Surrogate-model predictions

SiC, O interstitial in charge state -2, 3C by ML-estimated HSE06 → long-range migration barrier 2.53 eV
CdTe, mobile interstitial N with charge +1, zinc-blende by estimated HSE06 → migration barrier 1 eV
Ag (space group Fm-3m), Zr substituting Ag and migrating via a Ag vacancy, fcc by estimated r2SCAN → migration energy 0.7 eV
BAs (space group F-43m), Li migration by the vacancy mechanism, zinc-blende, on B's site, paired with a vacancy of B, charge +1 by ML-estimated r2SCAN → migration barrier 2.96 eV
rhombohedral LaAlO3, interstitial Be atoms carrying total charge +2 by ML-r2SCAN → hopping barrier for long-range diffusion 1.3 eV
zinc-blende ZnTe, +1 state of vacancy-assisted Ta on Zn sites (with V_Zn) by ML-estimated r2SCAN → kinetic barrier to long-range diffusion 1.56 eV
bixbyite In2O3, Bi atom at an interstitial site carrying total charge +1 by ML-r2SCAN → activation energy for migration 1.49 eV
ordered crystalline InGaZnO₄ (space group P2/m), interstitial vanadium diffusion, charge state +5 by ML-DFT-r2SCAN → migration barrier 1.68 eV
InP, W interstitial carrying total charge +2, zinc-blende by ML-r2SCAN → migration barrier 1.26 eV
HfO2, Br(i) [+3], polar orthorhombic by estimated HSE06 → diffusion barrier 1.73 eV
GaN (space group P63mc), tungsten hopping via vacancies, wurtzite, on Ga's site, paired with a vacancy of Ga, charge -2 by ML-r2SCAN → migration enthalpy 2.62 eV
Ge (space group Fd-3m), +3 state of diffusing Mn interstitials, diamond-cubic by ML-estimated HSE06 → migration barrier 0.7 eV